| Formula | Symmetry | Theory | Result |
|---|---|---|---|
| orthorhombic Co4CaB | Imma, orthorhombic | ML-r²SCAN | vibrational Helmholtz free energy at 100 K 42.0 meV per atom |
| LaNiTaAlSb | P4/nmm | ML-r²SCAN | percentage of solar radiation absorbed by an opaque slab 50.2 % |
| rhombohedral RhPrS3 | R-3, rhombohedral | ML-r²SCAN | basal-plane hole effective mass 1.55 mₑ |
| trigonal BaTl2Te2 | P-3m1, trigonal | ML-r2SCAN+rVV10 shifted to the HSE06 gap | birefringence value (Δn) at λ = 589 nm 0.141 |
| cubic La3B5O12 | I-43m, cubic | ML-r²SCAN | speed of sound (longitudinal) 7.25 km s⁻¹ |
| tetragonal CoCa2NaN2 | P4_2/mnm, tetragonal | ML-r2SCAN shifted to the HSE06 gap | long-wavelength limit of the optical refractive index n_∞ 2.38 |
| monoclinic KH2PS3Se | Cm, monoclinic | ML-HSE06 | predicted direct band gap 3.66 eV |
| rhombohedral Ba5Ga2Si2Ni4Ag9 | R-3m, rhombohedral | ML-r²SCAN | speed of sound (longitudinal) 3.40 km s⁻¹ |